Learned estimates of DFT results (not first-principles results)

| Crystal | Symmetry | System | Theory | Result |
|---|---|---|---|---|
| BaRhAs2 | #44 | - | ML-DFT-r2SCAN | imaginary dielectric function ε_2 (interband only) at 0.5 eV 19.3 |
| Ba2SrFe(CO3)4 | #2 | T = 300 K | ML-r²SCAN+U | median phonon lifetime (heat-carrying modes) 4.07 ps |